ML estimates for real and hypothetical materials (not first-principles results)

Calculations on Cd2CrO4 in Fddd with ML-r²SCAN yield a shear modulus of 29 GPa. Calculations on NiPdV2O8 in No. 164 with ML-r²SCAN+U yield a CBM effective mass of 4 m0. With ML-HSE06 with spin–orbit coupling, we obtain for the AlGaSb (Al content 31.25%)/InAlAs (In content 68.75%) heterojunction, strained to InP (001) (remark: this method failed a lab check) an Ec(In0.6875Al0.3125As) - Ec(Al0.3125Ga0.6875Sb) of -0.7 eV. With ML-r²SCAN, we obtain for BaH4Br2O10·2H2O in No. 15 a predicted VBM–CBM gap of 4.3 eV. Calculations on the Nb(110)/In2O3(0001) (corundum structure) interface with ML-r²SCAN+rVV10 with HSE06 band edges yield a ΦBn of -0.7 eV. With ML-r²SCAN with HSE06 band edges, we obtain for W substituting for Sb in LaSbO4 in No. 14 (in the growth that favours it most) (remark: further charges may be stable) a formation energy with the Fermi level at midgap of 0.2 eV. With ML-HSE06, we obtain for a (100)-oriented AcLuO3 surface in No. 62 (from the bulk band edges) a VBM depth below vacuum of 6.3 eV. With ML-r²SCAN, we obtain for KNaHfS3 in No. 12 a CBM effective mass of 0.9 m0.